ML estimates for materials that may not exist (not simulated directly):

compound & symmetry & functional & shear modulus [GPa] \\
\hline
Mn4Hg & I4/m, tetragonal & ML-r²SCAN & 42 \\
Sc2Se10Ga4N7Br & R3m, rhombohedral & ML-r²SCAN & 18 \\
Y2Fe3Zn & C2/m, monoclinic & ML-r²SCAN & 40 \\
BaAu10Bi & Pmmm, orthorhombic & ML-r²SCAN & 20 \\
Sr3PdRh6C2 & R-3m & ML-r²SCAN & 51 \\
CsYBeTe3 & Cmcm, orthorhombic & ML-r2SCAN+rVV10 & 14 \\
Ba4Ir3C5 & C2/m & ML-r²SCAN & 24 \\
UZnAsN & R-3m, rhombohedral & ML-r²SCAN & 56 \\
Li2MgSiS4 & Pc, monoclinic & ML-r2SCAN+rVV10 & 19 \\
PdPtBi6 & C2/m, monoclinic & ML-r2SCAN+rVV10 & 20 \\
Hf3W2Si3 & P63/mcm, hexagonal & ML-r²SCAN & 104 \\
Ti3NbAl2 & P4/mmm, tetragonal & ML-r²SCAN & 58 \\
Ba2(CO3)F2 & Pbcn, orthorhombic & ML-r²SCAN & 24 \\
OPd2Al3 & P4/mmm, tetragonal & ML-r²SCAN & 55 \\
LaPtInGa2 & P4/nmm, tetragonal & ML-r²SCAN & 39 \\
Hf2C2Te & P63/mmc, hexagonal & ML-r²SCAN & 62 \\